BaGeF$_4$ bilayer by ML-r2SCAN+rVV10 (remark: this method failed a lab check) => ideal work of separation 0.304 J/m²
a-Se-As-Ge (17 at.% As and 13 at.% Ge, balance Se) by ML-r2SCAN+rVV10 (remark: a learned potential made the glass) => formation energy per atom -0.08 eV/atom
KTlLa$_4$O$_4$Te$_3$ [I4mm] by ML-r²SCAN => electron effective mass m* 0.67 mₑ
a-SiO$_2$/a-HfO$_2$ heterostructure with a ternary oxide interlayer of 75 cation% Tc and 25 cation% Ti by ML-r²SCAN (remark: a learned potential made the glass; this method failed a lab check; the HfO2 is largely crystalline) => threshold-voltage change (ΔV$_{TH}$) -0.175 V
Mn$_4$GeSe$_2$ [I4/mmm], Mn vacancy (V$_\text{Mn}$) by ML-r2SCAN with HSE06 band edges (remark: further charges may be stable) => (1-/0) thermodynamic transition level above the valence band edge 0.64 eV
ScAl$_3$O$_6$ [Pbca], (211)-oriented surface, from the bulk band edges by ML-r²SCAN => valence band maximum below the vacuum level 7.64 eV
CN [F-43m], P incorporated on the C sublattice (P$_\text{C}$) by ML-r²SCAN (remark: further charges may be stable) => (0/1+) thermodynamic transition level above the valence band edge 4.46 eV
Cu$_5$Si [R32] by ML-GGA-PBEsol => ΔH$_f$ -0.08 eV/atom
Ba solute in Cu at 750 K by ML-r²SCAN => intergranular segregation free energy -2.28 eV
Y5Sc4Mg [P4/mmm], (100) surface by ML-r²SCAN => surface energy per unit area 1.10 J/m²
PtZr$_3$O$_8$ [I-42m], interchange of one Pt atom and one Zr atom, charge: 0 by ML-r²SCAN => close anti-site pair energy 1.31 eV
interface between Li(110) and β-YF3-type YF$_3$(111) by ML-r2SCAN+rVV10 (remark: this method failed a lab check) => work of separation W$_{sep}$ 0.80 J/m²
Cs$_6$Tl$_2$ScTe$_4$F$_{23}$ [P2/m] by ML-r2SCAN+rVV10 => electron effective mass m* 3.2 mₑ
Mo3Rh5 [Cmmm] by ML-r²SCAN => predicted VBM–CBM gap 0.00 eV
Na$_4$FeO$_4$ [P-1], (001)-oriented surface, from the bulk band edges by ML-HSE => valence band maximum below the vacuum level 4.01 eV
HfIrSb [F-43m], (311)-oriented surface, from the bulk band edges by ML-r²SCAN => valence band maximum below the vacuum level 4.26 eV